{"formula": "As-Se glass (27 at.% Se, balance As)", "xc": "ML-r2SCAN+D3", "remark": "a learned potential made the glass", "estimated band gap E_g excluding band-tail states [eV]": 1.40}